Compound & Method & Interface energy [J/m²] \\
\hline
Au₂Ga contact to β-Ga₂O₃(001) & ML-r2SCAN meta-GGA & 0.86 \\
NbRh3 on β-Ga2O3(010) & ML-r2SCAN meta-GGA & 1.78 \\